Learned estimates of DFT results for known or invented materials (not first-principles results):

We ran ML-r²SCAN+rVV10 on P-3m1 MgO2H2(0001) on Fm-3m KF(100) (remark: this method failed a lab check) and found that its work of interfacial separation is 0.38 J/m².
When the (10-12) surface of KB4CN3 in P63/mmc is calculated with ML-RPBE, the DFT-RPBE adsorption energy E_ads of H is -0.52 eV.
When S_P in zinc diphosphide in P4₃2₁2 is calculated with ML-DD-RSH-CAM (remark: further charges may be stable), the transition level ε(0/+) measured from the VBM is 1.62 eV.
When orthorhombic SrZnO₂(001) deposited on cubic CdS(110) is calculated with ML-r²SCAN+rVV10 with HSE06 band edges, the valence-band edge of SrZnO₂ above that of CdS is -0.57 eV.
We ran ML-r²SCAN+rVV10 with HSE06 band edges on cubic YPtSb(110) deposited on monoclinic ScNbO₄(111̄) and found that its valence-band edge of YPtSb above that of ScNbO₄ is 4.51 eV.
We ran ML-r²SCAN+rVV10 on a-S₅₀Sb₃₆As₁₄ (remark: a learned potential made the glass) and found that its ΔE_f is -0.14 eV atom⁻¹.
When MgSrF₄ in R3̄m is calculated with ML-HSE06+D3, the predicted energy gap is 9.18 eV.
We ran ML-r²SCAN with HSE06 band edges on F_O in SrCa₅O₆ in C2/m (remark: further charges may be stable) and found that its transition level ε(0/+) measured from the VBM is 5.19 eV.
When Co₆Sn₅Bi in P3 is calculated with ML-r2SCAN, the bulk modulus K is 113 GPa.
We ran ML-r2SCAN on neutral V_Si in Sc₃F₂Si₃ in Cmcm (Si-rich) and found that its formation enthalpy is 1.00 eV.
When rubidium hydride in P6₃/mmc is calculated with ML-r2SCAN, the heat of formation is -0.25 eV atom⁻¹.
When amorphous Ge30Te41Se29 is calculated with ML-r2SCAN (remark: a learned potential made the glass), the dielectric constant κ (static) is 16.7.
We ran ML-HSE06 on V_O in calcium ferrite in I4₁/a (remark: further charges may be stable) and found that its transition level ε(0/+) measured from the VBM is 2.29 eV.
When MgCu2-type ZrW₂ is calculated with ML-r2SCAN, the resistivity ρ at 300 K is 10.8 μΩ cm.
When TiPt₅ in Cmmm is calculated with ML-r2SCAN, the free-carrier plasma frequency is 4.33 eV.
We ran ML-r²SCAN+rVV10 on Ibam Ba2ZnAs2(010) on Fddd TiSi2(001) (remark: this method failed a lab check) and found that its work of interfacial separation is 1.02 J/m².
We ran ML-r2SCAN on the (011̄1) facet of Ir₂Ni in P3̄m1 and found that its electron work function is 5.39 eV.
When Al(111) on Ta-terminated Ta₂B(001) (CuAl2 type) is calculated with ML-r²SCAN+rVV10 (remark: this method failed a lab check), the work of separation (WoS) is 3.84 J/m².
We ran ML-r²SCAN+rVV10 on amorphous HfO₂/In₂O₃-doped SnO₂ (12.9 mol% HfO₂ and 7.5 mol% In₂O₃) (remark: a learned potential made the glass) and found that its ΔE_f is -1.99 eV atom⁻¹.
When Li vacancy in Fr2LiGaF6 in P-3m1 is calculated with ML-DD-RSH-CAM (remark: further charges may be stable), the transition level ε(-/0) measured from the VBM is 3.76 eV.
We ran ML-r2SCAN on U₆NiPt₅ in Cmmm and found that its free-carrier plasma frequency is 2.64 eV.
We ran an ML model of a dielectric-dependent hybrid+SOC on the CaTiO₃/SrZr₀.₅Sn₀.₅O₃ heterojunction grown on SrSn₀.₅Ti₀.₅O₃(001) (remark: this method failed a lab check) and found that its valence-band edge of CaTiO₃ above that of SrZr₀.₅Sn₀.₅O₃ is 0.83 eV.
We ran ML-HSE06+SOC on In0.125Ga0.875As/ZnSe0.875Te0.125 on GaAs(001) (remark: this method failed a lab check) and found that its valence-band edge of In₀.₁₂₅Ga₀.₈₇₅As above that of ZnSe₀.₈₇₅Te₀.₁₂₅ is 0.69 eV.
We ran ML-r²SCAN+rVV10 with HSE06 band edges on Bi(0001) on SiO₂(001) (α-cristobalite structure) and found that its barrier height Φ_Bn is 3.04 eV.
When Y₆Zn₂Ga in Immm is calculated with ML-r2SCAN, the modulus of elasticity in shear is 31.2 GPa.
We ran ML-r²SCAN+rVV10 on a film of TiO₂(100) (P4₂/mnm) on rhombohedral Ca₂Pt₃O₈(0001) (remark: this method failed a lab check) and found that its work of interfacial separation is 0.61 J/m².
When Ag₂Zn₃Al in C2/c is calculated with ML-r2SCAN, the predicted energy gap is 0.00 eV.
We ran ML-r²SCAN+rVV10 with HSE06 band edges on Ag(001) on SrSnO₃(001) (orthorhombic perovskite type) and found that its barrier height Φ_Bn is 0.44 eV.
We ran ML-r²SCAN+rVV10 on Zr₁₀Ti₅S₁₂ in P4/mmm and found that its heat of formation is -1.59 eV atom⁻¹.
When C₁₄H₈Br₂F₂O₂ in P2₁/c is calculated with ML-r²SCAN+rVV10, the hole mass is 5.8 m_e.
We ran ML-r2SCAN on LaNi₄As₃ in P4/mmm and found that its free-carrier plasma frequency is 4.43 eV.
We ran ML-r²SCAN+rVV10 on Sr2P7Cl in P21/m and found that its predicted energy gap is 1.79 eV.